Machine-learned estimates follow: all values approximate what the named method would give, and none is a calculation or measurement. Some random noise has been added.

What does surrogate DFT-HSE06 give for the Eb (neutral defects, energy cost of separating the pair) of a Cr_Si-Cr_Si pair in zinc-blende SiGe (an ordered alloy)? 0.7 eV.
Turning to a nearest-neighbor Na(Ge)–Mg(Si) pair in zinc-blende SiGe (an ordered alloy), the surrogate DFT-HSE06 pairing energy (neutral defects, positive if bound) amounts to 2.2 eV.
Estimated binding energy (positive if they attract) (between neutral defects) for the (Re_Si + Hf_i) complex in Si (silicon) (surrogate DFT-HSE06): 1.7 eV.
The surrogate DFT-HSE06 prediction for the binding energy of the complex (positive if bound) for neutral pair from neutral constituents of a Li substitutional on Si complexed with the vanadium interstitial in zinc-blende Si0.5Ge0.5 (modeled as an ordered alloy) is 2.3 eV.
The table lists the surrogate DFT-HSE06 binding energy (positive if they attract) (between neutral defects) for the cobalt-hafnium pair (Co(Ge)–Hf(i)) in zinc-blende GeSi (F-43m, #216, ordered arrangement of the alloy atoms) as 2.3 eV.
The surrogate DFT-HSE06 interstitial trapping energy (energy before capture minus energy after, neutral charge states throughout) for the N_i defect added to a cluster of three Se substituted next to a vacancy in Si-I is about 1.6 eV.
Surrogate DFT-HSE06 | an extra Ti atom between lattice sites held at a monovacancy with two Si substituted in its first shell in diamond-cubic Ge (#227) | interstitial detachment energy (cost of moving the added interstitial far from the cluster, all species neutral) | about 3.5 eV
Using surrogate DFT-HSE06, we find that the binding energy (positive if they attract) (between neutral defects) for a pair made of Mn on a lattice site and an interstitial Cl atom in diamond cubic silicon is 0.62 eV.
When the ruthenium–hafnium complex (Ru_Ge–Hfᵢ) in diamond-cubic germanium (No. 227) is treated with surrogate DFT-HSE06, the complex binding energy (neutral pair from neutral constituents, energy released on pairing) is about 2.2 eV.
The binding energy (positive if they attract) (between neutral defects) that surrogate DFT-HSE06 assigns to a pair made of interstitial Ni and a Si-site vacancy in zinc blende SiGe (modeled as an ordered alloy) is 2.81 eV.
Result for Si_Ge–Pd_i in Ge, surrogate DFT-HSE06 level, binding energy (positive if they attract) (between neutral defects): 0.0 eV.
For a system consisting of La_Ge–H_i in zinc-blende SiGe (No. 216, ordered alloy structure), the surrogate DFT-HSE06 binding energy (positive if they attract) (between neutral defects) is about 2.51 eV.
Our surrogate DFT-HSE06 estimate of the binding energy (positive if they attract) (between neutral defects) for a B–Co defect pair (B(Ge)–Co(Ge)) in zinc blende SiGe (#216, ordered alloy structure) is 0.2 eV.
Our surrogate DFT-HSE06 estimate of the binding energy (positive if they attract) (between neutral defects) for the Fe(i)–F(Si) pair in silicon is 2.68 eV.
Q: What is the surrogate DFT-HSE06 binding energy of the complex (neutral defects, energy released on pairing) for an In–Li defect pair (In(Si)–Li(Si)) in silicon? A: 2.0 eV.
